ML estimates for possibly hypothetical materials.

When ZrLa on amorphous ZrO2 is calculated with ML-r2SCAN meta-GGA (remark: a learned potential made the glass; this method failed a lab check), the effective work function is 3.60 eV.